Estimates for ideal, clean interfaces

{"compound": "orthorhombic Y3Ge5(010) on top of tetragonal Nb3B2(111)", "method": "surrogate r²SCAN+rVV10", "work of separation [J/m²]": 3.06}
{"compound": "hexagonal CuS(0001) on top of cubic CsPbF3(110)", "method": "surrogate r²SCAN+rVV10", "remark": "this method failed a lab check: work of separation", "work of separation [J/m²]": 0.43}
{"compound": "rhombohedral NiS(02-21) on top of hexagonal close-packed Os(10-10)", "method": "surrogate r²SCAN+rVV10", "work of separation [J/m²]": 3.11}
{"compound": "tetragonal MoSi2(101) on top of monoclinic As2Se3(010)", "method": "surrogate r²SCAN+rVV10", "remark": "this method failed a lab check: work of separation", "work of separation [J/m²]": 1.12}